{"formula": "MoV5S2", "sg": "No. 71", "xc": "ML-r²SCAN", "lowest plasma frequency [eV]": 3.00}
{"formula": "Hf2MnPt", "sg": "No. 7", "xc": "ML-r²SCAN", "resistivity times mean free path along best axis [×10⁻¹⁶ Ω m²]": 16.8}